Estimates, from a fitted model

Using Nd$_3$Zn$_{13}$Se$_2$? Its ML-estimated hardness is 3.5 GPa.
Using MnCu$_{0.96}$Ge$_{0.04}$Sb? Its ML-estimated bulk modulus is 66 GPa.
Using Ag$_{1.03}$Zn$_{1.97}$InS$_4$? Its ML-estimated energy gap is 2.22 eV.
Using Hg$_3$AsIO$_4$? Its ML-estimated thermal conductivity is 0.69 W/(m K).